Predictions of a model fitted to DFT for real and hypothetical materials (not calculations).

Task: estimate the ML-r²SCAN+rVV10 with HSE06 band edges result for 1L-ZrS3 contacted by NiSi2 (111) (remark: this method failed a lab check).
Answer: Schottky barrier to the conduction band 0.12 eV

Task: estimate the ML-DFT-r2SCAN result for an orthorhombic MgGa6TePt3O19(101) slab in C222.
Answer: VBM depth below vacuum 6.43 eV

Q: What does an ML model of the study of a defect (r²SCAN, against HSE06's band edges) give for interstitial P in BeCN2 in Cmc21 (remark: further charges may be stable)?
A: The formation energy of the defect with the Fermi level at mid-gap, under growth conditions that favour it is 7.15 eV.

Task: estimate the ML-DFT-r2SCAN result for monoclinic YMg11Sc15In13Tc3 in P2/c.
Answer: bulk modulus 67 GPa

Q: What does ML-r²SCAN with HSE06 band edges give for a H interstitial in monoclinic GaV3O9 in C2/c (in the growth limit that most favours this defect) (remark: further charges may be stable)?
A: The ΔHf (EF = E_VBM + Eg/2) is -0.27 eV.

Task: estimate the ML-r²SCAN+rVV10 with HSE06 band edges result for Re(0001) on CaMoO4(112) (scheelite structure).
Answer: Schottky barrier to the conduction band 0.74 eV

Q: What does ML-r²SCAN+U give for cubic Sc3SnO6 in F-43m?
A: The bulk modulus is 156 GPa.

Q: What does ML-r²SCAN+rVV10 give for a ReO3-type ScF3(210) slab?
A: The surface energy is 0.92 J m⁻².

Task: estimate the ML-r²SCAN, quasi-harmonic to first order result for monoclinic Ti5NbS12 in C2/m.
Answer: direction-averaged linear expansion coefficient αL(300 K) computed with the r2SCAN functional 18.3 ppm/K

Q: What does ML-DFT-r2SCAN give for an orthorhombic Pd4InAl(010) slab in Pmn21?
A: The surface energy is 1.42 J m⁻².

Q: What does ML-r²SCAN+U give for rhombohedral Mg16PdTi15O48 in R3?
A: The formation energy from the elements is -3.14 eV per atom.

Q: What does ML-DFT-r2SCAN give for a neutral Pd monovacancy in hexagonal SrPd3Na2 in P6/mmm (palladium chemical potential at its upper limit)?
A: The ΔEf is 0.88 eV.

Task: estimate the ML model of the study of adsorption in HSE06 (starting from r²SCAN's structures) result for a cubic FeTe(110) slab in Pm-3m.
Answer: E_ads(O) from HSE06 1.26 eV

Q: What does ML-r²SCAN+rVV10 give for monoclinic Rb4LiY5Pa2S14 in C2/m?
A: The me* is 1.81 m₀.

Task: estimate the ML-r²SCAN+rVV10 with HSE06 band edges result for cubic TbHg (100) on a triclinic HfZrO4 (001) [baddeleyite (001)] substrate (remark: this method failed a lab check; 4f levels left out).
Answer: Schottky barrier to the conduction band 0.69 eV

Q: What does ML-DFT-r2SCAN give for a tetragonal Ta11Ga4(301) slab in P42/mnm?
A: The electron work function is 4.08 eV.

Q: What does ML-r²SCAN+rVV10 give for Fm-3m NbN(100) on Fm-3m CeO2(110) (remark: this method failed a lab check)?
A: The ideal work of separation (W_sep) is 2.07 J m⁻².

Q: What does ML-DFT-r2SCAN give for TiSi2/CdTe (110)?
A: The energy per unit interface area is 1.16 J m⁻².

Task: estimate the ML-HSE06 with spin-orbit coupling where it matters, averaged at 300 K, over all directions result for cubic Ca2Al4Sn7Te8S7 in Pm-3m.
Answer: ⟨mh*⟩ (HSE06) 0.301 m₀

Q: What does ML-r²SCAN with HSE06 band edges give for TiGa3/Cd2SeTe (110) (remark: this method failed a lab check)?
A: The Schottky barrier to the conduction band is -0.13 eV.

Q: What does ML-DFT-HSE06 give for a P monovacancy in tetragonal MgTl2SiP4 in I-42m (remark: further charges may be stable)?
A: The donor level (0/+) above Ev is 0.84 eV.

Q: What does ML-DFT-r2SCAN give for monoclinic La3Cu2O4 in C2/m?
A: The plasma frequency is 2.54 eV.

Q: What does ML-r²SCAN+rVV10 give for LuBeAsTe in P3m1 (at 300 K)?
A: The κL (isotopically pure) is 10.9 W/(m·K).

Q: What does ML-DFT-r2SCAN give for O3NiZnRhIn3 in P-6?
A: The modulus of rigidity is 43.8 GPa.

Q: What does ML-HSE06 + SOC give for the AlP0.125As0.875/InP0.375As0.625 heterojunction on GaSb(001) (remark: this method failed a lab check)?
A: The conduction band step from AlAs0.875P0.125 to InAs0.625P0.375 is -0.55 eV.

Q: What does ML-DFT-r2SCAN give for monoclinic Mg5Sc5Al6In2Rh6 in C2/c?
A: The plasma frequency is 2.42 eV.

Task: estimate the ML-r²SCAN+rVV10 result for amorphous 78.9CaO·15.8GeO2·5.3Bi2O3 (remark: a learned potential made the glass).
Answer: tensile modulus 67 GPa

Task: estimate the ML-DFT-r2SCAN result for monoclinic Ho6Si4Ge2O21 in P21 (remark: 4f levels left out).
Answer: predicted E_gap 5.13 eV

Task: estimate the ML-DFT-HSE06 result for a rhombohedral Ni3Ti4O10Cl2(0001) slab in R-3m (from the bulk band edges).
Answer: VBM depth below vacuum 8.23 eV

Task: estimate the ML-DFT-r2SCAN result for Ba2CaTiIn2N2 in Cmcm (remark: without LO-TO splitting).
Answer: maximum zone-center phonon frequency (no LO-TO splitting) 632 cm⁻¹

Q: What does ML-HSE06 + SOC give for the HgTe/Al0.0625Ga0.9375As0.0625Sb0.9375 heterojunction on InAs0.3125P0.6875(110) (remark: this method failed a lab check)?
A: The valence band step from Al0.0625Ga0.9375As0.0625Sb0.9375 to HgTe is 0.10 eV.

Q: What does an ML model of the study of adsorption in HSE06+D4 (starting from r²SCAN's structures) give for an orthorhombic Ni2Cu3Ga8(041) slab in Cmmm?
A: The adsorption energy ΔE_H calculated with HSE06+D4 is -0.17 eV.